We used a machine-learned model to estimate what the named method would give for every value below; these are not calculations or measurements. Some random noise has been added.

The best-site segregation energy (interface minus semiconductor interior) obtained with ML-estimated r2SCAN for the CaGe2 (CaSi2 type)/Si(111) heterointerface hosting the N_i defect (remark: an idealized interface) is -2.49 eV.
At the ML-estimated r2SCAN level, the best-site segregation energy for the Ga_Si substitutional defect at the boundary between Si(110) and a film of Be (remark: an idealized interface) is -1.0 eV.
[ML-estimated r2SCAN] The segregation energy per atom (most stable interface position minus a position inside the semiconductor) for the Fe interstitial at an interface site in the Sc/Si(001) stack (remark: an idealized interface) is -2.0 eV.
Question: For a single Pd interstitial at the buried interface of CoSi-covered Ge(111) (remark: an idealized interface), what is the interface segregation energy (referenced to the dopant inside the semiconductor, negative if the best interface site attracts it) in ML-estimated r2SCAN? Answer: -1.26 eV.
The value we adopt for the ML-estimated r2SCAN+rVV10 relaxed separation work of the interface between Ga(010) and molybdenum disilicide-type WSi2(001) containing F at 4.3 atoms per nm² (remark: this method has passed no lab check, and failed one on pairs that react) is 1.1 J/m².
The ML-estimated HSE06 data give the defect-pair binding energy (all species neutral, positive for attraction) for the Cu_i defect immediately neighbouring an extra S atom between lattice sites in InP (F-43m) as about 0.8 eV.
